These calculated values have been blurred a little, so none is exact.

Within the approximate HSE06 + spin-orbit coupling approximation, the valence band offset ΔE_v (positive if lower in Hg0.3125Cd0.6875S) for the Cd0.4375Mg0.5625S0.8125Te0.1875/Cd0.6875Hg0.3125S heterojunction, strained to InP (001) takes the value 0.1 eV.
The approximate dielectric-dependent hybrid + spin-orbit coupling prediction for the valence band offset ΔE_v (positive if lower in LaGa0.25Sc0.75O3) of the SrSn0.75Zr0.25O3/LaSc0.75Ga0.25O3 heterojunction, strained to LaGa0.25Sc0.75O3 (001) is -0.58 eV.
The short answer is that the approximate HSE06 + spin-orbit coupling valence band offset ΔE_v (positive if lower in In0.25Ga0.75P) for GaAs0.5625P0.4375/In0.25Ga0.75P on GaAs(001) is about 0.50 eV.
In the approximate dielectric-dependent hybrid + spin-orbit coupling description of BaHf0.5Ti0.5O3/La0.5Y0.5ScO3 on BaHf0.5Ti0.5O3(001), the valence band offset ΔE_v (positive if lower in La0.5Y0.5ScO3) is about -0.47 eV.
Going by approximate HSE06 + spin-orbit coupling, the valence band offset ΔE_v (positive if lower in In0.9375Ga0.0625As) for the GaSb/Ga0.0625In0.9375As heterojunction, strained to GaSb (001) should be about 0.5 eV.
Turning to the In0.625Al0.0625Ga0.3125P/GaP0.4375As0.5625 heterojunction, strained to GaAs (001), the approximate HSE06 + spin-orbit coupling valence band offset ΔE_v (positive if lower in GaAs0.5625P0.4375) amounts to about -0.39 eV.
For the valence band offset ΔE_v (positive if lower in GaAs0.9375P0.0625) of the ZnSe/GaP0.0625As0.9375 heterojunction, strained to Ge (110), approximate HSE06 + spin-orbit coupling yields about -0.97 eV.
